# ML estimates (not first-principles results)

BaHf(PO4)2 in C2/m, Nd on Ba's site, in the growth that favours it most by ML-r2SCAN with HSE06 band edges (remark: further charges may be stable) => ΔH_f (E_F = E_VBM + E_g/2) 0.75 eV
FeAl2Se3S in P1, Al vacancy, in the growth that favours it most by ML-r2SCAN+rVV10 with HSE06 band edges (remark: further charges may be stable) => ΔH_f (E_F = E_VBM + E_g/2) 1.18 eV
Rb₄Th₂(P₂Se₆)₃ in P1̄, point defect C_Se, in the growth that favours it most by ML-r2SCAN+rVV10 with HSE06 band edges (remark: further charges may be stable) => ΔH_f (E_F = E_VBM + E_g/2) 3.20 eV
ruthenium diphosphide (RuP₂) in Pnnm, point defect As_P, in the growth that favours it most by ML-r2SCAN with HSE06 band edges (remark: further charges may be stable) => ΔH_f (E_F = E_VBM + E_g/2) 0.17 eV
Sb2Se3 in P21/c, N on Sb's site, in the growth that favours it most by ML-r2SCAN+rVV10 with HSE06 band edges (remark: further charges may be stable) => ΔH_f (E_F = E_VBM + E_g/2) 2.63 eV
tungsten ditelluride (WTe₂) in P6₃/mmc, point defect N_Te, in the growth that favours it most by ML-r2SCAN+rVV10 with HSE06 band edges (remark: further charges may be stable) => ΔH_f (E_F = E_VBM + E_g/2) 1.39 eV
CdAl₂Te₄ in I4̄, point defect Pdᵢ, in the growth that favours it most by ML-r2SCAN+rVV10 with HSE06 band edges (remark: further charges may be stable) => ΔH_f (E_F = E_VBM + E_g/2) 1.27 eV
LuBi₃O₆ in R3̄, point defect Pb_Bi, in the growth that favours it most by ML-r2SCAN with HSE06 band edges (remark: further charges may be stable) => ΔH_f (E_F = E_VBM + E_g/2) -0.13 eV
CdGa₄Sb₄Te in R3m, point defect Mg_Ga, in the growth that favours it most by ML-r2SCAN+rVV10 with HSE06 band edges (remark: further charges may be stable) => ΔH_f (E_F = E_VBM + E_g/2) 0.59 eV
delta-lithium aluminate, point defect V_Li, in the growth that favours it most by ML-r2SCAN with HSE06 band edges (remark: further charges may be stable) => ΔH_f (E_F = E_VBM + E_g/2) -1.02 eV
Ba2ErBiO6 in C2/m, Ni on Bi's site by an ML model of the study of a defect (r2SCAN, against HSE06's band edges) (remark: further charges may be stable) => defect formation energy at mid-gap under the most favorable growth conditions 1.56 eV
BaY₄Mo₃O₁₆ in I4₁/a, point defect Hᵢ, in the growth that favours it most by ML-r2SCAN with HSE06 band edges (remark: further charges may be stable) => ΔH_f (E_F = E_VBM + E_g/2) 0.34 eV
Be₃Al₂N₄ in P6₃/mmc, point defect Si_N by an ML model of the study of a defect (r2SCAN, against HSE06's band edges) (remark: further charges may be stable) => defect formation energy at mid-gap under the most favorable growth conditions 5.70 eV
zinc silicate (Zn₂SiO₄) in Pnma, point defect N_O, in the growth that favours it most by ML-r2SCAN with HSE06 band edges (remark: further charges may be stable) => ΔH_f (E_F = E_VBM + E_g/2) 2.35 eV
gallium nitride (GaN) in P6₃mc, point defect Zn_Ga by an ML model of the study of a defect (r2SCAN, against HSE06's band edges, with one trapped carrier's self-interaction removed) (remark: further charges may be stable) => defect formation energy at mid-gap under the most favorable growth conditions 1.52 eV
BeS in F-43m, interstitial Au, in the growth that favours it most by ML-r2SCAN with HSE06 band edges (remark: further charges may be stable) => ΔH_f (E_F = E_VBM + E_g/2) 4.77 eV
CuAuIn₂S₄ in Fmm2, point defect Hᵢ, in the growth that favours it most by ML-r2SCAN with HSE06 band edges (remark: further charges may be stable) => ΔH_f (E_F = E_VBM + E_g/2) 1.12 eV
K6Si2O7 in P21/c, In on Si's site, in the growth that favours it most by ML-r2SCAN with HSE06 band edges (remark: further charges may be stable) => ΔH_f (E_F = E_VBM + E_g/2) 0.92 eV
germanium phosphide (GeP) in C2/m, point defect Hᵢ by an ML model of the study of a defect (r2SCAN+rVV10, against HSE06's band edges) (remark: further charges may be stable) => defect formation energy at mid-gap under the most favorable growth conditions 1.54 eV
CdAlSbS in R3m, point defect Si_Al by an ML model of the study of a defect (r2SCAN+rVV10, against HSE06's band edges) (remark: further charges may be stable) => defect formation energy at mid-gap under the most favorable growth conditions 0.71 eV
BaMg(CO3)2 in R-3c, interstitial O, in the growth that favours it most by ML-r2SCAN with HSE06 band edges (remark: further charges may be stable) => ΔH_f (E_F = E_VBM + E_g/2) 1.64 eV
Ga₄SnO₈ in C2/m, point defect Liᵢ, in the growth that favours it most by ML-r2SCAN with HSE06 band edges (remark: further charges may be stable) => ΔH_f (E_F = E_VBM + E_g/2) -0.70 eV
Hg₃ZnS₄ in P4̄3m, point defect Fe_Zn, in the growth that favours it most by ML-r2SCAN+rVV10 with HSE06 band edges (remark: further charges may be stable) => ΔH_f (E_F = E_VBM + E_g/2) -0.13 eV
K₂NaPO₄ in C2/c, point defect F_O, in the growth that favours it most by ML-r2SCAN with HSE06 band edges (remark: further charges may be stable) => ΔH_f (E_F = E_VBM + E_g/2) 0.93 eV